Machine-learning estimates, not calculations

Task: estimate the estimated r2SCAN+rVV10 result for P-3m1 HfTe2(0001) on Fd-3m YPt2(110).
Answer: work of separation 1.07 J/m²

Task: estimate the estimated r2SCAN+rVV10 result for Pnma YF3(010) on F-43m ScNiSb(110).
Answer: work of separation 0.66 J/m²

Q: What does estimated r2SCAN+rVV10 give for the iridium(001)/CuAl2-type ditungsten boride (101) interface (remark: this method has passed no lab check, and failed one on pairs that react)?
A: The work of separation is 6.38 J/m².

Q: What does estimated r2SCAN+rVV10 give for the magnesium fluoride (110) [P42/mnm]/DyNiSb(110) [F-43m] interface?
A: The work of separation is 0.96 J/m².